# Estimates from a network trained on simulations for possibly hypothetical materials

- amorphous tin gallium indium aluminum oxide (Sn₀.₆₇Ga₀.₁₈In₀.₁Al₀.₀₅O₁.₈₃₅): ML-r2SCAN with HSE06's shift (remark: a learned potential made the glass; this method failed a lab check) refractive index at 633 nm 2.042
- orthorhombic SrZr₃CS₅ (Amm2): ML-r2SCAN+D4 DOS at EF 0.131 per eV per atom
- orthorhombic IrMgSi₂ (Pmc2₁): ML-DFT-r2SCAN bare Drude plasma energy 4.21 eV
- Ge3MoO9 (P1): ML-r2SCAN shifted to the HSE06 gap optical birefringence (λ → ∞) 0.076